Surrogate-model predictions

A complex of a substitutional I impurity at the O site and a substitutional W impurity at the Hf site in ferroelectric orthorhombic HfO2 was studied in ML-HSE, where its binding energy of the complex (energy released on pairing) for (I_{O}–W_{Hf})•• formed from I_{O}• + W_{Hf}• equals 0.43 eV.
Within ML-HSE, a complex of a substitutional O impurity at the P site and a substitutional Y impurity at the Ga site in GaP is found to have a binding energy of the complex (energy released on pairing) for neutral pair from neutral constituents of 1.03 eV.
Within ML-predicted HSE, a complex of a substitutional Sn impurity at the C site and a substitutional Sn impurity at the Si site in 3C-SiC is found to have a binding energy of the complex (energy released on pairing) for (Sn_{C}–Sn_{Si})• formed from Sn_{C}• + Sn_{Si}× of -0.21 eV.
Al on In's site next to N on P's site in zinc-blende InP [F-43m] was studied in ML-HSE, where its binding energy of the complex (energy released on pairing) for neutral pair from neutral constituents equals 0 eV.
Within ML-HSE, a complex of a substitutional Sc impurity at the Ga site and an interstitial Fe atom in monoclinic Ga2O3 is found to have a binding energy of the complex (energy released on pairing) for (Sc_{Ga}–Fe_{i})• formed from Sc_{Ga}× + Fe_{i}• of 0.04 eV.
Within estimated HSE, a complex of a substitutional As impurity at the Si site and a substitutional Co impurity at the Ge site in zinc-blende SiGe (chemically ordered alloy) is found to have a binding energy of the complex (energy released on pairing) for (As_{Si}–Co_{Ge})× formed from As_{Si}• + Co_{Ge}′ of 0.81 eV.
Li on Zn's site next to Te on O's site in wurtzite ZnO [P63mc] was studied in ML-HSE, where its binding energy of the complex (energy released on pairing) for (Li_{Zn}–Te_{O})• formed from Li_{Zn}′ + Te_{O}•• equals 2.1 eV.
A complex of a substitutional Zn impurity at the Zr site and an interstitial H atom in HfZrO4 [Pc] (chemically ordered alloy) was studied in surrogate HSE, where its binding energy of the complex (energy released on pairing) for (Zn_{Zr}–H_{i})′′′′′ formed from Zn_{Zr}′′′′ + H_{i}′ equals 0 eV.
Within surrogate HSE, a vacancy of N next to interstitial Ni in Si2N2O [Cmc21] is found to have a binding energy of the complex (energy released on pairing) for Fermi level in the middle of the gap of 2.21 eV.
Within surrogate HSE, Fe on Mo's site next to interstitial N in 2H-MoS2 [P63/mmc] is found to have a binding energy of the complex (energy released on pairing) for (Fe_{Mo}–N_{i})× formed from Fe_{Mo}× + N_{i}× of 0.27 eV.
Within ML-estimated HSE, a complex of the Mg vacancy and an interstitial Co atom in MgO is found to have a binding energy of the complex (energy released on pairing) for (V_{Mg}–Co_{i})′′ formed from V_{Mg}′′ + Co_{i}× of 1.06 eV.
Within ML-estimated HSE, a complex of an interstitial Cu atom and a native Si interstitial in Si is found to have a binding energy of the complex (energy released on pairing) for Fermi level in the middle of the gap of 0.8 eV.
Within ML-HSE, Si on Ga's site next to interstitial vanadium (V, which isn't a vacancy) in zinc-blende GaAs [F-43m] is found to have a binding energy of the complex (energy released on pairing) for neutral pair from neutral constituents of 0.31 eV.
Within ML-HSE, a complex of a substitutional Nb impurity at the B site and a substitutional Y impurity at the B site in zinc-blende BN is found to have a binding energy of the complex (energy released on pairing) for neutral pair from neutral constituents of 0.7 eV.
A complex of As at a substitutional site and an interstitial O atom in C [Fd-3m] was studied in ML-estimated HSE, where its binding energy of the complex (energy released on pairing) for neutral pair from neutral constituents equals 0.69 eV.
Within surrogate HSE, a complex of a substitutional N impurity at the F site and a substitutional Na impurity at the Ca site in fluorite CaF2 is found to have a binding energy of the complex (energy released on pairing) for (N_{F}–Na_{Ca})•••• formed from N_{F}••• + Na_{Ca}• of 1.23 eV.